Machine-learning estimates for possibly hypothetical materials (not first-principles results):

When a PtSn contact on AlN(0001) is calculated with ML-DFT-r2SCAN, the interface energy is 2.2 J/m^2.
We ran ML-DFT-r2SCAN on a HfN contact on GaAs(100) and found that its interface energy is 1.2 J/m^2.
When a Ti2Cu3 contact on Cd2SeTe(001) is calculated with ML-DFT-r2SCAN, the interface energy is -0.2 J/m^2.
We ran ML-DFT-r2SCAN on a VRh contact on CdSe(000-1) and found that its interface energy is 0.5 J/m^2.
We ran ML-DFT-r2SCAN on PdZn on ZnO(000-1) and found that its interface energy is 1.4 J/m^2.
We ran ML-DFT-r2SCAN on a Mo2B contact on AlP(001) and found that its interface energy is 1.6 J/m^2.
We ran ML-DFT-r2SCAN on a Tl contact on Ge(100) and found that its interface energy is 0.7 J/m^2.
We ran ML-DFT-r2SCAN on a Pd2As contact on 3C-SiC(110) and found that its interface energy is 1.6 J/m^2.
We ran ML-DFT-r2SCAN on a PdSn3 contact on 4H-SiC(000-1) and found that its interface energy is 1.6 J/m^2.
When a Be5Au contact on BeTe(110) is calculated with ML-DFT-r2SCAN, the interface energy is 1.2 J/m^2.
When a Pt3In contact on InAlAs2(110) is calculated with ML-DFT-r2SCAN, the interface energy is 0.2 J/m^2.
We ran ML-DFT-r2SCAN on a CoGa3 contact on α-Ga2O3(0001) and found that its interface energy is 1.1 J/m^2.
We ran ML-DFT-r2SCAN on TaV2 on InAlAs2(001) and found that its interface energy is 0.3 J/m^2.
We ran ML-DFT-r2SCAN on an YIr contact on CdTe(110) and found that its interface energy is -0.3 J/m^2.
We ran ML-DFT-r2SCAN on a V3Pt contact on 6H-SiC(000-1) and found that its interface energy is 1.8 J/m^2.
When Pt5Ga3 on Cd2SeTe(110) is calculated with ML-DFT-r2SCAN, the interface energy is 0.7 J/m^2.